Estimates for ideal, clean interfaces

According to ML-r2SCAN+rVV10, a film of cubic LaPb₃ (100) on monoclinic Y₂Si₂O₇ (010) (remark: this method failed a lab check: work of separation) has a work of separation of 0.95 J/m².

At the ML-r2SCAN+rVV10 level, P-6m2 MoP(10-10) on P63mc CdS(10-10) (remark: this method failed a lab check: work of separation) shows a work of separation of 0.87 J/m².